Approximate values: calculated results with some random noise added.

Density functional theory with approximate r2SCAN with HSE06 band edges puts the electron barrier for Hf2Cu/F-terminated diamond(100) (remark: this method failed its lab check) at about 0.31 eV.
Density functional theory with approximate r2SCAN with HSE06 band edges puts the electron barrier for HfAl3 on 3C-SiC(001) (remark: this method failed its lab check) at about 0.35 eV.
The approximate r2SCAN with HSE06 band edges value of the electron barrier for Hf2Au/ZnSe(110) (remark: this method failed its lab check) is 0.5 eV.
Using approximate r2SCAN with HSE06 band edges, we find that the electron barrier for Nb5Si3/Si(100), with segregated Mo (remark: this method failed its lab check) is about 0.18 eV.
The value we adopt for the approximate r2SCAN+rVV10 with HSE06 band edges electron barrier of Fm-3m ScS(100)/I-42d MgGeAs2(001) (remark: this method failed a lab check: a barrier's change between two metals on one substrate) is about 1.65 eV.
Approximate r2SCAN+rVV10 with HSE06 band edges | the TiN(001)/baddeleyite-type HfO2(001) interface | electron barrier | 1.17 eV
